Zn2PN3 [Imm2] was studied in ML-DFT (r2SCAN), where its electronic dielectric permittivity εel (r2SCAN meta-GGA) equals 5.3.
Within ML-hybrid DFT (HSE06), Ba2CoWO6 [Fm-3m] is found to have an electronic dielectric constant of 4.5.